Machine-learning estimates

Na3Ca6Lu6Sc3O20 in #4 / ML-r²SCAN / hole effective mass m_h*: 1.8 m₀
K2CdO2 (potassium cadmium oxide) in #60 / ML-r²SCAN / hole effective mass m_h*: 7 m₀
Y2MoO5 in I4/m / ML-r²SCAN / hole effective mass m_h*: 4 m₀
Zn2TiO4 (zinc titanium oxide) in #227 / ML-r²SCAN / hole effective mass m_h*: 1.7 m₀
CaAu2(MoO4)4 in C2/m / ML-r²SCAN / hole effective mass m_h*: 4 m₀
K2Na2PuSe4 in C2/m / ML-r2SCAN+rVV10 / hole effective mass m_h*: 2.3 m₀
Ho3Sc2Ga3O12 in Ia-3d / ML-r2SCAN, without spin-orbit coupling, averaged at 300 K, over all directions / avg. m_h*: 4 m₀
K2CaV6ZnF27 in #2 / ML-r2SCAN+U / hole effective mass m_h*: 18 m₀